Surrogate-model predictions for materials that may not exist (not calculations)

Task: estimate the ML-HSE06 + spin-orbit coupling result for In0.9375Al0.0625Sb/AlAs0.25Sb0.75 on InAs(001) (remark: this method failed a lab check).
Answer: electron barrier from the first layer into the second 0.4 eV

Task: estimate the ML-HSE06 + spin-orbit coupling result for the junction between InₓGa₁₋ₓAs (x = 0.5625) and InAs₁₋ₓSbₓ (x = 0.125), strained to Al₀.₆₈₇₅Ga₀.₃₁₂₅Sb (001) (remark: this method failed a lab check).
Answer: electron barrier from the first layer into the second 0.0 eV

Q: What does ML-HSE06 + spin-orbit coupling give for the junction between InₓGa₁₋ₓAs (x = 0.875) and GaAs₁₋ₓSbₓ (x = 0.75), strained to InP (001) (remark: this method failed a lab check)?
A: The electron barrier from the first layer into the second is 0.8 eV.

Task: estimate the ML-HSE06 + spin-orbit coupling result for the junction between Ge₁₋ₓSnₓ (x = 0.0625) and AlₓGa₁₋ₓAs (x = 0.25), strained to Si₀.₂₅Ge₀.₇₅ (001) (remark: this method failed a lab check).
Answer: electron barrier from the first layer into the second 0.2 eV